# Surrogate-model predictions for known or invented materials (not first-principles results)

Calculations on NaInW2O8 (C2/c) with ML-hybrid DFT (HSE06) yield a high-frequency dielectric constant ε$_{∞}$ of 3.94.

Calculations on tetragonal MnMg$_{3}$O$_{4}$ (I4/mmm) with ML-r²SCAN+U and HSE06 yield a high-frequency dielectric constant ε$_{∞}$ of 3.37.